Approximate values from a learned model for materials that may not exist (not simulated directly)

compound, symmetry, case, theory, remark, result
NaHf2TaAl10Si, #129, "neutral missing hafnium atom, Hf-rich limit", ML-r2SCAN, -, formation enthalpy 3.02 eV
WFeNiIr, #119, -, ML-r2SCAN, -, intraband plasma frequency 4.36 eV
film of Cu(111) on polar orthorhombic hafnia-type ZrO2(210), -, -, ML-r2SCAN+rVV10 with HSE06 band edges, -, n-type Schottky barrier height 2.12 eV
film of Al(111) on ZrC(110), -, -, ML-r2SCAN+rVV10, this method failed a lab check, reversible work per unit area to separate the interface into two free surfaces 3.67 J m-2
Sr23MgH35F13, #166, -, ML-r2SCAN, -, CBM effective mass 1.02 m_e
Tl2BiInS4, #194, -, ML-r2SCAN, -, "isotopically pure average lattice thermal conductivity at 300 K (r2SCAN, BTE) 0.92 W/(m K)"
In4SnS7, #7, -, ML-r2SCAN+rVV10, -, estimated E_gap 2.07 eV
P-3m1 TiS2(0001) on I4/mmm XeF2(101), -, -, ML-r2SCAN+rVV10, this method failed a lab check, work per unit area to separate the interface into two free surfaces 0.17 J m-2
amorphous Fe55B17Cr28, -, -, ML-r2SCAN, a learned potential made the glass, gravimetric density 7.07 g/cm^3
Sc(OH)3, P63/m, (10-11) surface, ML-r2SCAN, -, ionization potential (IP) 6.18 eV
Zn2SiTe4, #82, -, ML-r2SCAN+rVV10, -, shear modulus of elasticity 23.5 GPa
Ca6Cu16N, #229, "neutral missing nitrogen atom, N-rich limit", ML-r2SCAN, -, formation enthalpy 2.43 eV
K3Y(InO3)2, #2, -, ML-r2SCAN, without LO-TO splitting, highest optical phonon frequency at Γ 557 cm⁻¹
TaRu on InP(110), -, -, ML-r2SCAN with HSE06 band edges, this method failed a lab check, n-type Schottky barrier height 0.31 eV
GeH6Pb2S2Br8, #8, -, ML-HSE06, -, estimated E_gap 3.21 eV
Mn(BrO3)2·4H2O, #14, -, ML-r2SCAN+rVV10, -, formation energy from the elements -0.70 eV/atom
sodium gallium hydride (NaGaH4), #63, interstitial gallium, ML-r2SCAN with HSE06 band edges, further charges may be stable, acceptor ionization energy (0/-) 4.35 eV
Gd3CsO6, #148, -, ML-r2SCAN+U, -, shear modulus of elasticity 32.1 GPa
amorphous In2O3-doped WO3 (5.8 mol% In2O3), -, -, ML-r2SCAN+rVV10, a learned potential made the glass, formation energy -2.20 eV/atom
Al(111) on MgCO3(10−14) (calcite structure), -, -, ML-r2SCAN+rVV10, this method failed a lab check, reversible work per unit area to separate the interface into two free surfaces 0.34 J m-2
Ta17Ti6Nb5W2, #12, -, ML-r2SCAN, -, intraband plasma frequency 4.10 eV
Cs3K3Ca2C2O16, #2, -, ML-HSE06, -, optical permittivity ε_opt 2.37
interface between Y3Si5 and InP(001), -, -, ML-r2SCAN, -, interface energy E_int -0.08 J m-2
Sn, Fd-3m, dilute Si solute, ML-r2SCAN, -, ΔH_sol (elemental solute reference) 0.75 eV
amorphous Si77B21N2 oxide, -, -, ML-r2SCAN+rVV10, a learned potential made the glass, gravimetric density 2.14 g/cm^3
"amorphous PbO–Ta2O5 (78.8 mol% PbO, 21.2 mol% Ta2O5)", -, -, ML-r2SCAN+rVV10, a learned potential made the glass, formation energy -2.13 eV/atom
Tl3CuAl2O4F2, #194, -, ML-HSE06, -, estimated E_gap 2.07 eV
silver niobate (AgNbO3), #62, -, ML-r2SCAN, -, CBM effective mass 0.60 m_e
Rb7AlTeMo6O26, #15, -, ML-r2SCAN, -, estimated E_gap 3.83 eV
"interface of InAlP (In fraction 0.75) with In0.25Al0.25Ga0.5Sb, (001) orientation, at the in-plane lattice constant of GaSb", -, -, ML-HSE06 with spin–orbit coupling, this method failed a lab check, conduction-band edge of In0.25Al0.25Ga0.5Sb above that of In0.75Al0.25P 0.43 eV
"amorphous B2O3–SiO2–P2O5 (48.8 mol% B2O3, 45 mol% SiO2, 6.2 mol% P2O5)", -, -, ML-r2SCAN+rVV10, a learned potential made the glass, gravimetric density 2.05 g/cm^3
amorphous La53Ti41Sb6 oxide, -, -, ML-r2SCAN, a learned potential made the glass, formation energy -3.26 eV/atom